Estimated by a model fitted to DFT

Crystal  Theory  Interface separation energy [J/m2]
tetragonal Ti₄O₅(100)/A15 Cr₃Si(100)  estimated r2SCAN+rVV10  3.35